Calculated results with some random noise added

At the approximate HSE06 level, the V_Zn-V_Zn complex in indium gallium zinc oxide (InGaZnO4) (space group P2/m) (an ordered alloy) (remark: v_Zn–v_Zn(-4) may not be converged; v_Zn–v_Zn can rearrange into a lower defect) shows a transition level (3-/4-) below E_c of 0.46 eV. According to approximate HSE06, S on O's site next to Sr on Hf's site in monoclinic HfO2 (space group P21/c) (remark: S_O–Sr_Hf(+4) may not be converged) has a transition level (4+/2+) above E_v of 1.37 eV. According to approximate HSE06, the Ta_Hf-Sr_Hf complex in ordered Hf0.5Zr0.5O2 (space group Pc) (an ordered alloy) (remark: the host may rearrange around Sr_Hf–Ta_Hf(+1)) has a binding energy of the complex (Sr_Hf^0 + Ta_Hf^+ ⇌ (Sr_Hf–Ta_Hf)^+, energy cost of separating the pair) of 0.11 eV. At the approximate HSE06 level, the W_Mo-Cl_S complex in 2H-MoS2 shows a binding energy of the complex (E_F = E_v + E_g/2, energy cost of separating the pair) of -0.21 eV. According to approximate r2SCAN, vacancy-assisted diffusion of substitutional Ni on Ru sites in hcp Ru (space group P63/mmc) has an energy barrier for three-dimensional migration of 1.85 eV. According to approximate HSE06, vacancy-assisted diffusion of substitutional Se on Si sites in diamond-cubic Si (space group Fd-3m) (1+ charge state, unpaired electrons: 1) (remark: The lowest form's or the saddle's largest moves, in the smaller cell and then in HSE06, add up to over 0.8 Å, so HSE06's value is less sure) has an energy barrier for three-dimensional migration of 1.76 eV. According to approximate HSE06, vacancy-assisted diffusion of substitutional Ti on Zn sites in zinc-blende ZnTe (space group F-43m) (neutral charge state) has an energy barrier for three-dimensional migration of 1.15 eV. At the approximate HSE06 level, Ga on Al's site next to Zn on Al's site in wurtzite AlN (space group P63mc) shows a binding energy of the complex (neutral pair from neutral constituents, energy cost of separating the pair) of 0.96 eV. According to approximate HSE06, the Zn_i-Cu_Zn complex in wurtzite ZnO has a binding energy of the complex (Cu_Zn^0 + Zn_i^2+ + e⁻ ⇌ (Cu_Zn–Zn_i)^+, energy cost of separating the pair) of 2.49 eV. At the approximate HSE06 level, the H_i-Te_As complex in zinc-blende AlAs shows a binding energy of the complex (Te_As^+ + H_i^- ⇌ (Te_As–H_i)^0, energy cost of separating the pair) of 0.66 eV. At the approximate HSE06 level, vacancy-assisted diffusion of substitutional As on P sites in zinc-blende InP (space group F-43m) (1+ charge state) shows an energy barrier for three-dimensional migration of 2.16 eV. According to approximate HSE06, the P_C-B_C complex in 4H-SiC has a donor level (+/0) above E_v of 0.37 eV. At the approximate HSE06 level, the C_Ge-Bi_Ge complex in diamond-cubic Ge (space group Fd-3m) shows a binding energy of the complex (Bi_Ge^+ + C_Ge^0 ⇌ (Bi_Ge–C_Ge)^+, energy cost of separating the pair) of 0.06 eV. According to approximate HSE06, La on Zr's site next to Sc on Zr's site in monoclinic ZrO2 (space group P21/c) has a binding energy of the complex (La_Zr^- + Sc_Zr^- ⇌ (La_Zr–Sc_Zr)^2-, energy cost of separating the pair) of -0.18 eV. At the approximate HSE06 level, C on As's site next to S on As's site in zinc-blende GaAs (space group F-43m) shows a binding energy of the complex (neutral pair from neutral constituents, energy cost of separating the pair) of 1.66 eV. According to approximate HSE06, interstitial Zn diffusion in corundum Al2O3 (space group R-3c) (2+ charge state) has an energy barrier for three-dimensional migration of 1.85 eV. At the approximate HSE06 level, the Si_Hf-La_Hf complex in hafnon (HfSiO4) shows a triple acceptor level (2-/3-) above E_v of 5.97 eV. At the approximate HSE06 level, the Si_Y-Si_Y complex in cubic Y2O3 shows a triple donor level (3+/2+) above E_v of 0.1 eV. At the approximate HSE06 level, interstitial N diffusion in diamond-cubic C (space group Fd-3m) (neutral charge state, unpaired electrons: 1) shows an energy barrier for three-dimensional migration of 2.02 eV. According to approximate HSE06, the H_i-Be_B complex in c-BAs has a binding energy of the complex (Be_B^- + H_i^+ ⇌ (Be_B–H_i)^0, energy cost of separating the pair) of 0.85 eV. According to approximate HSE06, the B_Mg-Al_Mg complex in rock-salt MgO (remark: Al_Mg–B_Mg can rearrange into a lower defect) has a binding energy of the complex (neutral pair from neutral constituents, energy cost of separating the pair) of 1.2 eV. At the approximate HSE06 level, the P_N-Cd_Ga complex in wurtzite GaN (space group P63mc) (remark: Cd_Ga–P_N(+4) can rearrange into a lower defect; Cd_Ga–P_N(+4) may not be converged; Cd_Ga–P_N can rearrange into a lower defect) shows a binding energy of the complex (Cd_Ga^+ + P_N^+ + 2 h⁺ ⇌ (Cd_Ga–P_N)^4+, energy cost of separating the pair) of 2.23 eV. According to approximate HSE06, N on O's site next to N on O's site in rutile GeO2 (space group P42/mnm) has a binding energy of the complex (N_O^- + N_O^0 ⇌ (N_O–N_O)^-, energy cost of separating the pair) of -0.12 eV. At the approximate HSE06 level, the Mg_Si-Hf_Si complex in β-Si3N4 shows a double acceptor level (-/2-) above E_v of 1.49 eV. At the approximate HSE06 level, the Na_Sr-La_Sr complex in tetragonal SrTiO3 (remark: sensitive to the host's soft mode; the perfect host can distort, which the reference lacks) shows a binding energy of the complex (neutral pair from neutral constituents, energy cost of separating the pair) of 3.2 eV. At the approximate HSE06 level, interstitial Mn diffusion in hexagonal La2O3 (space group P-3m1) (2+ charge state, unpaired electrons: 5) (remark: The lowest form's or the saddle's largest moves, in the smaller cell and then in HSE06, add up to over 0.8 Å, so HSE06's value is less sure) shows a ΔE_m for migration in the (0 0 1) plane of 0.82 eV. At the approximate HSE06 level, the N_O-Ga_Si complex in low quartz (SiO2) shows a binding energy of the complex (n-type limit, E_F = E_c, energy cost of separating the pair) of -1.76 eV. At the approximate HSE06 level, Al on B's site next to Mg on B's site in h-BN (space group P63/mmc) (remark: Al_B–Mg_B(-1) is lower with its parts further apart) shows a binding energy of the complex (Al_B^0 + Mg_B^- ⇌ (Al_B–Mg_B)^-, energy cost of separating the pair) of 0.79 eV. At the approximate r2SCAN level, interstitial F diffusion in bcc Nb (space group Im-3m) shows an energy barrier for three-dimensional migration of 0.63 eV. At the approximate HSE06 level, C on As's site next to interstitial H in CuAu-I ordered InGaAs2 (space group P-4m2) (an ordered alloy) shows a binding energy of the complex (C_As^- + H_i^+ ⇌ (C_As–H_i)^0, energy cost of separating the pair) of 1.49 eV.